{"compound": "Ti2PdAuAl2", "space_group": "P-6m2", "system": "(10-11) facet", "method": "ML-RPBE", "RPBE-calculated sulfur adsorption energy ΔE_S* [eV]": -2.32}
{"compound": "EuNi2Si2", "space_group": "I4/mmm", "system": "(001) facet", "method": "an ML model of the study of adsorption in HSE06 (starting from r2SCAN's structures)", "adsorption energy E_ads of H at the HSE06 level [eV]": -0.36}